Estimates, from a fitted model

# ML-estimated photoelectric work function [eV]; ML-estimated Debye temperature θ_D [K]; ML-estimated volume per atom [Å³ per atom]; ML-estimated polycrystalline shear modulus [GPa]; ML-estimated highest zone-centre phonon frequency [cm⁻¹]
RbRu2As2 | 1.5 219 22 26.6 316
Ca3Ga2Ge3 | 3.3 310 23 34.3 261
CH6NSn0.02Si0.98Br3 | 4.8 178 16.3 4.80 3036
MnIn2Au | 4.2 179 19.6 23.5 156
H5GeCI3N2 | 4.9 156 20 5.8 2761
ZrN0.6825C0.2275 (Fm-3m, no. 225) | 2.6 611 12.4 168 559
LiBi0.24Sb0.76Se2 | 4.9 202 24 16.8 283
ZrS1.64Se0.36 | 5.3 262 23 26.0 331
Pr0.6Tm0.4B5.87 | 3.1 686 9.9 115 1265
Ti3Kr | 3.6 355 17.3 49.7 329
PrCdNi2 | 3.5 222 18.6 27.6 210
Sm0.4Gd0.6B6 | 3.4 647 10.0 107 1261
KBi0.2Sb0.8Te2 | 4.4 164 35 13.7 166
ZrCu0.7Ni0.3Si | 4.2 461 15.5 91 394
Ga0.95Tl0.05 | 4.2 254 19.6 25.6 223
Mo0.609Nb0.261B2 | 4.9 759 8.7 200 888
Co0.38Ni0.62Sb3 | 4.7 259 23 45.8 253
lutetium tritelluride | 4.8 168 29 23.8 174
InS1.425Se0.475 | 5.1 221 24 19.7 355
Eu0.69La0.31B6 | 3.1 640 10.5 108 1283
TmBi6 | 4.0 110 32 12.1 124
LaIn6 | 3.9 188 27 21.2 156
ordered Ba0.5Sr0.5ZnSi | 2.4 298 26 35.2 299
Bi1.75Sb0.25Te1.35Se1.65 | 5.2 171 31 19.7 166
Dy0.51Ca0.49B6 | 3.3 860 9.4 142 1145
Na3GeS3 | 4.3 285 23 14.6 384
BaNi4 | 3.0 266 16.0 37.6 265
K3Ni2 | 2.1 139 40 4.11 272
YbZr3Ir9 | 4.4 286 16.3 113 245
Pb0.75Ba0.25O | 4.3 176 20 18.3 501
Nb2SnTe4 | 4.5 199 27 30.7 255
Cs2SI6 | 4.8 105 42 6.1 254